Machine-learning estimates, not calculations

Task: estimate the estimated HSE06 hybrid DFT result for Be(i)–F(i) in o-hafnium oxide in Pca2_1 (remark: shallow levels aren't counted).
Answer: double donor level (+2/+1) above Ev 0.71 eV